Calculated results with some random noise added

Q: What does approximate HSE give for Fe on Ga's site next to N on O's site in β-Ga2O3 [C2/m]?
A: The charge-state transition level (1−/0) under the CBM is 1.67 eV.

Q: What does approximate HSE give for a vacancy–Fe defect pair (Va(Ga)–Fe(Ga)) in GaN?
A: The charge-state transition level (3−/2−) referenced to the VBM is 1.96 eV.

Task: estimate the approximate HSE result for a vacancy–F defect pair (Va(Ge)–F(O)) in alpha-quartz GeO2 [P3_121, No. 152] (remark: F_O–v_Ge can rearrange into a lower defect; v_Ge can rearrange into a lower defect).
Answer: association energy (F(O)• + Va(Ge)′ ⇌ (F(O)-Va(Ge))×, positive if bound) 3.39 eV

Q: What does approximate r²SCAN give for He diffusing interstitially in cubic ZnS [F-43m, No. 216] (zinc-blende, q = 0)?
A: The ΔE_m for 3D migration is 0.95 eV.

Task: estimate the approximate HSE result for a Sr–Sr defect pair (Sr(Hf)–Sr(Hf)) in polar orthorhombic HfO2 [Pca2_1, No. 29].
Answer: charge-state transition level (2−/1−) referenced to the VBM 1.4 eV

Q: What does approximate HSE give for W on Hf's site next to Y on Hf's site in HfZrO4 [Pc] (an ordered alloy) (remark: some electrons of W_Hf–Y_Hf(-4) may be the host's own)?
A: The charge-state transition level (4−/2−) under the CBM is 0.93 eV.

Q: What does approximate HSE give for a vacancy–O defect pair (Va(Si)–O(C)) in 3C-SiC [F-43m, No. 216] (remark: v_Si can rearrange into a lower defect)?
A: The association energy (O(C)× + Va(Si)′ ⇌ (O(C)-Va(Si))′, positive if bound) is 4.17 eV.

Task: estimate the approximate HSE result for a H–Ga defect pair (H(i)–Ga(Zn)) in monoclinic InGaZnO4 [P2/m, No. 10] (an ordered alloy).
Answer: association energy (Fermi energy at the conduction band edge, positive if bound) -0.54 eV

Task: estimate the approximate HSE result for a vacancy–F defect pair (Va(O)–F(O)) in monoclinic ZrO2 [P2_1/c, No. 14].
Answer: charge-state transition level (0/1+) referenced to the VBM 4.06 eV

Q: What does approximate HSE give for a vacancy–S defect pair (Va(Si)–S(O)) in α-quartz SiO2 (remark: the host may rearrange around v_Si(-2))?
A: The association energy (S(O)× + Va(Si)′′ ⇌ (S(O)-Va(Si))′′, positive if bound) is 4.24 eV.

Task: estimate the approximate HSE result for a vacancy–F defect pair (Va(O)–F(O)) in theta-Al2O3.
Answer: charge-state transition level (1+/3+) referenced to the VBM 3.08 eV

Q: What does approximate HSE give for a H–vacancy defect pair (H(i)–Va(S)) in 2H-MoS2 [P6_3/mmc, No. 194]?
A: The charge-state transition level (0/1+) under the CBM is 1.43 eV.